Crystal & Theory & Remark & Static dielectric constant \\
\hline
melt-quenched amorphous Si29.4Na5.9Ba1.5O63.2 & ML-DFT (r2SCAN) & a learned potential made the glass & 5.08 \\
strontium hafnium titanium aluminum oxide glass (Sr$_{0.41}$Hf$_{0.27}$Ti$_{0.18}$Al$_{0.14}$O$_{1.52}$) & ML-DFT (r2SCAN) & a learned potential made the glass & 14.5 \\
amorphous Hf68Zr14Al10Te8 oxide & ML-DFT (r2SCAN) & a learned potential made the glass & 18.7 \\
melt-quenched amorphous In20.8Sn9Zn5.1Al4.3O60.8 & ML-DFT (r2SCAN) & a learned potential made the glass & 14.9 \\
amorphous Al75La14C11 oxide & ML-DFT (r2SCAN) & a learned potential made the glass & 10.6 \\
melt-quenched amorphous La26.6Hf12.5O53N7.9 & ML-DFT (r2SCAN) & a learned potential made the glass & 24.7 \\
melt-quenched amorphous Ta19.8Bi3.6Te3.3P3.3O69.9 & ML-DFT (r2SCAN) & a learned potential made the glass & 18.1 \\
melt-quenched amorphous BC:H (28 at.% B, 35 at.% C and 37 at.% H, 2.014 g/cm3) & ML-DFT (r2SCAN) & a learned potential made the glass & 8.5 \\
melt-quenched amorphous AlGeTeSe (atomic ratio Al:Ge:Te:Se = 32:5:12:51) & ML-DFT (r2SCAN) & a learned potential made the glass & 10.7 \\
a-AlTi (atomic ratio Al:Ti = 55:45) & ML-DFT (r2SCAN) & a learned potential made the glass & 16.5 \\
melt-quenched amorphous Si22.7Hf7.3Sr4.9O65 & ML-DFT (r2SCAN) & a learned potential made the glass & 7.31 \\
melt-quenched amorphous Sn14.1Hf13.4Bi6.9O65.5 & ML-DFT (r2SCAN) & a learned potential made the glass & 18.4 \\
amorphous Sn37Ga28Si20Mg15 oxide & ML-DFT (r2SCAN) & a learned potential made the glass & 10.9 \\
melt-quenched amorphous Zr17.6La8.6Al8.3Nb1.4O64.1 & ML-DFT (r2SCAN) & a learned potential made the glass & 21.0 \\
amorphous Zn62Ta24Si14 oxide & ML-DFT (r2SCAN) & a learned potential made the glass & 13.3 \\
melt-quenched amorphous P16Hf14.7O69.3 & ML-DFT (r2SCAN) & a learned potential made the glass & 8.5 \\
melt-quenched amorphous LaN (atomic ratio La:N = 94:6, 2.297 g/cm3) & ML-DFT (r2SCAN) & a learned potential made the glass & 17.5 \\
amorphous Zr60Ti22Ta10Sc8 oxide & ML-DFT (r2SCAN) & a learned potential made the glass & 24.1 \\
melt-quenched amorphous Ca26.7Na22.5Si4.3O46.5 & ML-DFT (r2SCAN) & a learned potential made the glass & 10.9 \\
melt-quenched amorphous GaInSbS (atomic ratio Ga:In:Sb:S = 34:24:16:26) & ML-DFT (r2SCAN) & a learned potential made the glass & 24.5 \\
a-AlMoC (atomic ratio Al:Mo:C = 66:13:21, 1.436 g/cm3) & ML-DFT (r2SCAN) & a learned potential made the glass & 13.6 \\
amorphous La32Hf32Al19Ti17 oxide & ML-DFT (r2SCAN) & a learned potential made the glass & 20.0 \\
melt-quenched amorphous GeSiSe (atomic ratio Ge:Si:Se = 13:27:60) & ML-DFT (r2SCAN) & a learned potential made the glass & 8.2 \\
melt-quenched amorphous Si34Ca3O47.3N15.8 & ML-DFT (r2SCAN) & a learned potential made the glass & 5.69 \\
melt-quenched amorphous Te22.3Hf8.7Ti2.3O66.7 & ML-DFT (r2SCAN) & a learned potential made the glass & 18.2 \\
amorphous N68Ta28Ti4 oxide & ML-DFT (r2SCAN) & a learned potential made the glass & 12.6 \\
amorphous W55Fe24Hf21 oxide & ML-DFT (r2SCAN) & a learned potential made the glass & 11.4 \\
melt-quenched amorphous Hf19.1Al17.5Y5O31.6N26.9 & ML-DFT (r2SCAN) & a learned potential made the glass & 17.6 \\
melt-quenched amorphous Zn39.8Ga8.2O52 & ML-DFT (r2SCAN) & a learned potential made the glass & 12.0 \\
melt-quenched amorphous Hf14.6Zr14.2La3Si2O66.2 & ML-DFT (r2SCAN) & a learned potential made the glass & 20.6 \\
amorphous Ti56Y23Zr21 oxide & ML-DFT (r2SCAN) & a learned potential made the glass & 25.8 \\
melt-quenched amorphous Zr17.9Si8.9Hf4.6Nb1.7O66.9 & ML-DFT (r2SCAN) & a learned potential made the glass & 15.8 \\